formula; symmetry; method; result
CsAsS3; C2/m; ML-r2SCAN+rVV10, quasi-harmonic to first order; r2SCAN-calculated average linear thermal expansivity at T = 300 K 34.5 ppm/K
tetragonal Cr2Ge; No. 129; ML-r2SCAN, quasi-harmonic to first order; r2SCAN-calculated average linear thermal expansivity at T = 300 K 16.3 ppm/K
Hf3FeB8; P6/mmm; ML-r2SCAN, quasi-harmonic to first order; r2SCAN-calculated average linear thermal expansivity at T = 300 K 6.1 ppm/K
triclinic HfAl2Ga2WO12; No. 1; ML-r2SCAN, quasi-harmonic to first order; r2SCAN-calculated average linear thermal expansivity at T = 300 K 5.0 ppm/K
trigonal BaTi6Al20AgAu; No. 156; ML-r2SCAN; average linear thermal expansion coefficient at 300 K 11.9 ppm/K
orthorhombic La2CoPd; No. 38; ML-r2SCAN; average linear thermal expansion coefficient at 300 K 11.9 ppm/K
rhombohedral ScTi3C4; No. 166; ML-r2SCAN, quasi-harmonic to first order; r2SCAN-calculated average linear thermal expansivity at T = 300 K 6.7 ppm/K
tetragonal Ga2SiSe; No. 122; ML-r2SCAN; average linear thermal expansion coefficient at 300 K 8.0 ppm/K
Y4B3; P-31m; ML-r2SCAN; average linear thermal expansion coefficient at 300 K 9.1 ppm/K
Hf5Cu4B8; Immm; ML-r2SCAN, quasi-harmonic to first order; r2SCAN-calculated average linear thermal expansivity at T = 300 K 7.2 ppm/K
monoclinic LaYSn2Mo; No. 10; ML-r2SCAN, quasi-harmonic to first order; r2SCAN-calculated average linear thermal expansivity at T = 300 K 9.4 ppm/K
triclinic ZnIn2Se3S; No. 1; ML-r2SCAN+rVV10; average linear thermal expansion coefficient at 300 K 7.6 ppm/K
KMgP; P4/nmm; ML-r2SCAN, quasi-harmonic to first order; r2SCAN-calculated average linear thermal expansivity at T = 300 K 19.8 ppm/K
monoclinic Y4In2O9; No. 14; ML-r2SCAN, quasi-harmonic to first order; r2SCAN-calculated average linear thermal expansivity at T = 300 K 6.7 ppm/K
tetragonal Sc2TcPt6; No. 136; ML-r2SCAN, quasi-harmonic to first order; r2SCAN-calculated average linear thermal expansivity at T = 300 K 8.7 ppm/K
TiCu19Ge17; R-3; ML-r2SCAN; average linear thermal expansion coefficient at 300 K 17.2 ppm/K
hexagonal Rh2Al5; No. 194; ML-r2SCAN; average linear thermal expansion coefficient at 300 K 8.7 ppm/K
monoclinic Ba3Ti8C2NO10; No. 5; ML-r2SCAN, quasi-harmonic to first order; r2SCAN-calculated average linear thermal expansivity at T = 300 K 7.9 ppm/K
trigonal Th2(SN2)N2; No. 164; ML-r2SCAN; average linear thermal expansion coefficient at 300 K 7.6 ppm/K
orthorhombic YAlSi3N12; No. 17; ML-r2SCAN, quasi-harmonic to first order; r2SCAN-calculated average linear thermal expansivity at T = 300 K 4.3 ppm/K
rhombohedral MnGe2Te4; No. 166; ML-r2SCAN, quasi-harmonic to first order; r2SCAN-calculated average linear thermal expansivity at T = 300 K 16.3 ppm/K
monoclinic Na2TiSb2S6; No. 12; ML-r2SCAN+rVV10, quasi-harmonic to first order; r2SCAN-calculated average linear thermal expansivity at T = 300 K 23.4 ppm/K
rhombohedral Na6Ag7; No. 166; ML-r2SCAN, quasi-harmonic to first order; r2SCAN-calculated average linear thermal expansivity at T = 300 K 28.3 ppm/K
rhombohedral HfTiSe; No. 166; ML-r2SCAN, quasi-harmonic to first order; r2SCAN-calculated average linear thermal expansivity at T = 300 K 8.4 ppm/K
CaFe2O4-type SrY2O4; -; ML-r2SCAN, quasi-harmonic to first order; r2SCAN-calculated average linear thermal expansivity at T = 300 K 10.4 ppm/K
tetragonal ordered MgSn0.5Si0.5P2; No. 82; ML-r2SCAN, quasi-harmonic to first order; r2SCAN-calculated average linear thermal expansivity at T = 300 K 4.4 ppm/K
tetragonal Mg6Zn5Pd9Au10; No. 123; ML-r2SCAN; average linear thermal expansion coefficient at 300 K 16.0 ppm/K
tetragonal Y7ThN8; No. 123; ML-r2SCAN, quasi-harmonic to first order; r2SCAN-calculated average linear thermal expansivity at T = 300 K 8.0 ppm/K
triclinic CeYO2Br2; No. 2; ML-r2SCAN, quasi-harmonic to first order; r2SCAN-calculated average linear thermal expansivity at T = 300 K 14.5 ppm/K
monoclinic ordered Sn0.5Si0.5As; No. 10; ML-r2SCAN+rVV10; average linear thermal expansion coefficient at 300 K 9.1 ppm/K
orthorhombic MoSi2O7; No. 24; ML-r2SCAN, quasi-harmonic to first order; r2SCAN-calculated average linear thermal expansivity at T = 300 K 9.9 ppm/K
trigonal ordered Hf0.5Zr1.5C; No. 164; ML-r2SCAN; average linear thermal expansion coefficient at 300 K 5.6 ppm/K